Calculated results with some random noise added

{"formula": "sapphire (Al2O3)", "case": "nitrogen–zinc defect pair (N_O–Zn_Al)", "xc": "approximate HSE06", "(-1/-2) charge transition level below the CBM [eV]": 4.5}
{"formula": "monoclinic O2Zr", "case": "fluorine–nitrogen defect pair (F_O–N_O)", "xc": "approximate HSE06", "remark": "F_O–N_O(+6) may not be converged; F_O–N_O(+5) may not be converged", "(+6/+5) charge transition level below the CBM [eV]": 4.56}